{"formula": "KNa3Cu2As2", "sg": "Pm", "xc": "ML-r²SCAN", "average electron effective mass [m_e]": 0.3}